Machine-learning estimates

Crystal & Functional & Interface energy [J/m²] \\
\hline
AlGaN$_{2}$(0001)–HfIr$_{3}$ interface & ML-r2SCAN meta-GGA & 1.6 \\